# Properties predicted by machine learning for real and hypothetical materials

Q: What does ML-r2SCAN+rVV10 with HSE06 band edges give for Te_Sb in GeSb4S7 (P21/m) (at the allowed chemical potentials that minimize its formation energy) (remark: further charges may be stable)?
A: The midgap formation energy is 0.57 eV.

Task: estimate the ML-DFT-r2SCAN result for Y2Cu3Si (Fmmm).
Answer: formation energy -0.44 eV/atom

Q: What does ML-DFT-r2SCAN give for BaGa2Ge3As2O13 (Pnma)?
A: The high-frequency dielectric constant is 3.33.

Task: estimate the ML-DFT-r2SCAN result for HfTmBSb (P63mc).
Answer: modulus of elasticity in shear 60 GPa